# ML estimates for known or invented materials (not first-principles results)

compound; space group; method; electron mass (along c) [m_e]
Ba2GeP2; P2_1/c; ML-r2SCAN+rVV10; 0.59